# Learned estimates of DFT results for possibly hypothetical materials (not calculations)

We ran ML-HSE06 on GaSbO4 [Imma, no. 74] and found that its electronic permittivity is 3.61.
When SrPtCd4 [P-6m2, no. 187] is calculated with ML-r²SCAN, the formation energy is -0.40 eV per atom.
When the zirconium silicon sulfide–single-layer platinum disulfide interface is calculated with ML-r²SCAN+rVV10 with HSE06 band edges (remark: this method failed a lab check), the electron barrier is 0.72 eV.
We ran ML-r²SCAN on Ni2InGaO4 [P63/mmc, no. 194] (at 300 kelvin) and found that its isotopically pure lattice thermal conductivity is 18.2 W/(m K).
When Te49Ge22Se17Si12 glass is calculated with ML-HSE06 (remark: a learned potential made the glass), the estimated gap without tail states is 1.53 eV.
When BaGaH5 [P212121, no. 19] is calculated with ML-r²SCAN (remark: without LO-TO splitting), the highest zone-center phonon frequency is 1797 cm⁻¹.
We ran ML-r²SCAN on CaAlTaO5 [P21/c, no. 14] (remark: without LO-TO splitting) and found that its highest zone-center phonon frequency is 946 cm⁻¹.
When phosphorus at the tellurium position (PTe) in Cd3ZnTe4 [P-43m, no. 215] (growth conditions giving the lowest defect formation energy) is calculated with ML-r²SCAN+rVV10 with HSE06 band edges (remark: further charges may be stable), the formation energy with Fermi level in mid gap is 0.44 eV.
When the β-Al1.25In0.5Ga0.25O3–β-Al0.25In0.5Ga1.25O3 heterointerface on β-Al1.5Ga0.5O3(−201) is calculated with an ML model of a dielectric-dependent hybrid with spin–orbit coupling (remark: this method failed a lab check), the hole barrier from the first layer into the second is -0.27 eV.
We ran ML-r²SCAN+rVV10 on a film of Pm (0001) on zirconium disulfide (0001) (remark: this method failed a lab check) and found that its work of separation is 2.30 J/m².
We ran ML-r²SCAN+rVV10 on a (111) slab of TlCoAsS3 [Cmce, no. 64] (from the bulk band edges) and found that its ionization potential is 5.14 eV.
We ran ML-HSE06 on Ti3Si4Sn3O20 [Cm] and found that its formation energy is -2.58 eV per atom.